Surrogate-model predictions

Within ML-predicted HSE06, substitutional Si on the In site adjacent to the P-on-O substitution in bixbyite In2O3 (remark: shallow levels aren't counted) is found to have a transition level for +6/+4 relative to the VBM of 1.04 eV.

A Ga_i interstitial beside a Ge atom occupying a Ga site in β-Ga2O3 was studied in ML-predicted HSE06 (remark: shallow levels aren't counted), where its +4/+2 ionization level above the VBM equals 3.11 eV.